Calculated results with some random noise added

BeO, Pt(i)(+2), wurtzite by approximate r2SCAN => energy barrier for diffusion (excluding formation) (in all three dimensions) 1.31 eV
bixbyite In2O3, +3 state of interstitial La by approximate r2SCAN => activation energy for migration (in all three dimensions) 2.68 eV
W (Im-3m), Al(W) diffusing via V(W), bcc by approximate r2SCAN => kinetic barrier to long-range diffusion (in all three dimensions) 2.32 eV
Al2O3 (C2/m), Ga hopping via vacancies, θ-phase, on Al's site, paired with a vacancy of Al, charge -3 by approximate HSE06 => migration energy (along [0 1 0]) 2.31 eV